According to ML-r2SCAN+U and HSE06, GdCr3Al4O12 (R32, no. 155) has a static dielectric constant of 13.7.